C15H22N2 (space group P21), C vacancy, in the growth that favours it most | ML-r²SCAN with HSE06 band edges (remark: further charges may be stable) | E_form (EF at midgap) 0.54 eV